Machine-learning estimates, not calculations

- polar orthorhombic HfO2, Co_i interstitial beside an Y_Hf substitution: estimated HSE06 binding energy (positive if they attract) (Fermi level at mid-gap) 0.35 eV
- Si2N2O (Cmc21), interstitial Zr atoms in the 0 charge state, orthorhombic: estimated r2SCAN diffusion barrier 0.99 eV
- zinc-blende GaAs (F-43m), In on Ga's site next to interstitial N: surrogate HSE06 pair binding energy for a Fermi level at the conduction band's bottom 0.06 eV
- MgO, Se(O) diffusing via V(O) in charge state +2, rock-salt: ML-estimated r2SCAN migration barrier 2.75 eV
- Al2O3 (C2/m), Ta migration by the interstitial mechanism, θ-phase, charge +2: ML-r2SCAN migration enthalpy 1.48 eV
- bixbyite In2O3, Sn on In's site next to Te on O's site: ML-estimated HSE06 (remark: shallow levels aren't counted) +3/+1 transition level relative to the CBM (downward) 1.69 eV
- 4H-SiC, 1NN complex of the Sn-on-C substitution with one O atom in an interstitial position: ML-HSE06 (remark: shallow levels aren't counted) +2/+1 level, VBM-referenced 0.74 eV
- monoclinic ZrO2, Sb_Zr-Sr_Zr complex: ML-estimated HSE06 (remark: shallow levels aren't counted) +1/-1 thermodynamic level (from VBM) 1.16 eV